formula  symmetry  theory  bulk modulus [GPa]
Co16Al15B  Pmm2  ML-r2SCAN meta-GGA  180